Learned estimates of DFT results for possibly hypothetical materials.

ML-r2SCAN+rVV10 run on CuZn (110)–molybdenum disilicide-structured WSi₂ (001) interface (remark: this method failed a lab check) finished: work of separation = 2.85 J m-2
ML-r2SCAN+rVV10 run on melt-quenched amorphous Sc₀.₈₆Ca₀.₁₄O₀.₄₁N₀.₆₈ (remark: a learned potential made the glass) finished: gravimetric density = 3.66 g/cm3
ML-r2SCAN run on BaPd3Au2 (space group P6/mmm), (11-21) surface finished: γ_surf = 1.11 J m-2
ML-r2SCAN run on Y2Al (space group P63/mmc), (10-10) surface finished: γ_surf = 1.18 J m-2
ML-r2SCAN run on Ir₁₃Ge₂ (space group No. 164) finished: predicted electronic band gap = 0.00 eV
ML-r2SCAN run on MgRh–Ge (100) interface finished: areal energy density of the interface = -0.06 J m-2
ML-r2SCAN+rVV10 run on K2Na6Ta2Se6S3 (space group R3m) finished: predicted electronic band gap = 2.77 eV
ML-r2SCAN with hybrid band edges run on amorphous Al0.8Ho0.2O1.5 on Si (remark: a learned potential made the glass; this method failed a lab check; 4f levels left out) finished: conduction band offset (CBO, the insulator relative to the semiconductor) = 1.62 eV
ML-r2SCAN+rVV10 with HSE06 band edges run on hexagonal BN (0001)/γ-Ca₂GeO₄ (101) finished: barrier height for holes going from the film to the substrate = -0.49 eV
ML-r2SCAN run on Au2As3 (space group R-3m), (10-11) surface finished: E_ads(O) from r2SCAN = 1.14 eV
ML-r2SCAN run on Np2O2Te (space group I4/mmm) finished: electron effective mass m* = 2.19 m0
ML-r2SCAN run on Ga₃Co (space group No. 136) finished: average linear thermal expansion coefficient at 300 K = 10.7 ×10⁻⁶ K⁻¹